Machine-learning estimates, not calculations

surrogate r²SCAN+rVV10 gives a FeSn(0001)/InTe(111) stack a work of separation of 1.24 J/m².
surrogate r²SCAN+rVV10 gives a Pd(100)/TiAl(001) stack a work of separation of 6.18 J/m².
surrogate r²SCAN+rVV10 gives a PtAl(100)/RuIn₃(001) stack (remark: this method failed a lab check: work of separation) a work of separation of 2.21 J/m².
surrogate r²SCAN+rVV10 gives a TmIn₃(111)/SrMg₂Sb₂(0001) stack (remark: this method failed a lab check: work of separation) a work of separation of 0.94 J/m².
surrogate r²SCAN+rVV10 gives a Mo(110)/SrY₂O₄(101) stack (remark: this method failed a lab check: work of separation) a work of separation of 1.5 J/m².
surrogate r²SCAN+rVV10 gives a Cu₃Al(001)/YSe(100) stack a work of separation of 1.91 J/m².
surrogate r²SCAN+rVV10 predicts that a HfH₂(112)/LaScO₃(001) stack (remark: this method failed a lab check: work of separation) has a work of separation of 2.35 J/m².
surrogate r²SCAN+rVV10 predicts that a Sn(100)/B₆O(01-12) stack (remark: this method failed a lab check: work of separation) has a work of separation of 1.99 J/m².